# Machine-learning estimates for possibly hypothetical materials

Formula; Space group; Case; Functional; Remark; Result
Ho5Pt2Te2; Cmce, orthorhombic; -; ML-r2SCAN; -; ħω_p 1.89 eV
Zn6FeRhO9; P21; -; ML-r2SCAN+U; -; bulk modulus B 160 GPa
YLa3Te6; R3m, rhombohedral; Y_La–La_Y double antisite, charge: 0; ML-r2SCAN+rVV10; -; formation energy of a pair of neighbouring anti-site defects -0.12 eV
interface of Zn0.9375Mg0.0625Se with GaAs on a (001) InP substrate; -; -; ML-HSE06 + SOC; this method failed a lab check; valence band lineup (Zn0.9375Mg0.0625Se measured from GaAs) -0.95 eV
NiGe7As8P24; R-3c, rhombohedral; at a temperature of 300 K; ML-r2SCAN+rVV10; -; phonon thermal conductivity of the isotopically pure crystal 10.2 W/(m K)
SrAu3Zr2 (11-21) surface; P6/mmm, hexagonal; -; ML-r2SCAN; -; E_surf 1.08 J m⁻²
hexagonal MgTe (11-20)/cubic Cu3NbS4 (110) stack; -; -; ML-r2SCAN+rVV10; this method failed a lab check; work of separation W_sep 0.65 J m⁻²
K2SrTe6Cl18; R-3; (0001) surface; ML-r2SCAN; -; E_surf 0.07 J m⁻²
ThPtAl4; Cmcm; -; ML-r2SCAN; -; ħω_p 3.92 eV
Zn4BeO5 (11-20) surface; P31m, trigonal; -; ML-RPBE; -; RPBE ΔE_ads(*H) 0.41 eV
Rb3Cu2Br5Cl2; I4/mmm, tetragonal; -; ML-HSE06; -; predicted band gap Eg 0.00 eV
Pt3Sn/α-Ga2O3 (11-20) stack; -; -; ML-r2SCAN; -; energy per unit interface area 1.58 J m⁻²
Ni2RhSe4; Imma; -; ML-r2SCAN; -; predicted band gap Eg 0.00 eV
amorphous As36Ge26S38; -; -; ML-r2SCAN+D3; a learned potential made the glass; formation energy E_f -0.08 eV atom⁻¹
a-Zr56Ni33N11; -; -; ML-r2SCAN; a learned potential made the glass; density ρ 7.13 g/cm3
Hf3C2Bi2; R-3m, rhombohedral; -; ML-r2SCAN, from the Fermi surface; -; direction-averaged plasma frequency 4.44 eV